- As7 Ge9 P30 Se4 (#5): ML-GW (G0W0 from r²SCAN) predicted band gap 0.9 eV
- B36 Sb1 Sc17 (#166): ML-DFT-HSE06 predicted band gap 0.0 eV
- Tl2Te (Fm-3m): ML-DFT-HSE06 predicted band gap 0.4 eV
- Cu1 O66 Pa24 Sr5 (#1): ML-DFT-HSE06 predicted band gap 3.2 eV
- ZnIn2SnAs4 (Pmn21): ML-GW (G0W0 from HSE06) predicted band gap 0.7 eV
- Co1 F8 Li5 (#65): ML-DFT-HSE06 predicted band gap 4.9 eV
- Sn3(BiO3)2 (P-3m1): ML-DFT-HSE06 predicted band gap 0.8 eV
- Bi4 K2 P6 Pb1 Se20 (#14): ML-DFT-HSE06 predicted band gap 2.2 eV
- Mg11Cd4SnSe16 (P-4m2): ML-HSEsol predicted band gap 1.2 eV
- Ga1 In1 S5 Sr2 (#36): ML-DFT-HSE06 predicted band gap 2.8 eV
- Ba4 Li12 Na6 Se13 (#204): ML-DFT-HSE06 predicted band gap 3.5 eV
- As1 Au6 In1 (#123): ML-DFT-HSE06 predicted band gap 0.0 eV
- Br4 Cl2 Fr2 Te1 (#139): ML-DFT-HSE06 predicted band gap 2.7 eV
- Cl18 Cs2 Na7 Tl1 Y2 (#14): ML-DFT-HSE06 predicted band gap 3.6 eV
- Ba1 Ga2 Ge1 S6 (#15): ML-DFT-HSE06 predicted band gap 3.0 eV
- Se3 Sr2 Zn1 (#62): ML-DFT-HSE06 predicted band gap 2.8 eV